Rough figures, taken from calculations and perturbed at random.

The approximate r2SCAN (Ansatz, on VASP's structure) functional places the dopant segregation energy referenced to the bulk for sample 4 of the Si<sub>0.5</sub>Ge<sub>0.5</sub>/amorphous Ti<sub>0.50</sub>(Si,Ge)0.50 junction with Si replaced by P at site 1 of plane 1 (neighbour shell of 2 Ti, 1 Ge and 3 Si) at -0.52 eV.
For reference, the approximate DFT-r2SCAN (2+/+) CTL above the VBM for a Sc-for-Hf substitution adjacent to a Mg-for-Hf substitution (Sc<sub>Hf</sub>–Mg<sub>Hf</sub>) in monoclinic HfO<sub>2</sub> (remark: the host may rearrange around Mg_Hf–Sc_Hf(+2); the host may rearrange around Mg_Hf–Sc_Hf(+1)) is 0.18 eV.
For vacancy-mediated vanadium diffusion on the Pt sublattice in Pt (Fm-3m, fcc) (remark: In r2SCAN the guest polarises the host, so that the supercell has 14 Bohr magnetons at the lowest form, and 4 at the saddle), approximate DFT-r2SCAN gives the solute–vacancy pair binding energy (negative = repulsive) as about 0.12 eV.
When interstitial F next to interstitial H in monoclinic ZrO2 (P21/c) (remark: F_i–H_i can rearrange into a lower defect) is treated with approximate DFT-HSE06, the (0/2-) CTL above the VBM is 4.5 eV.
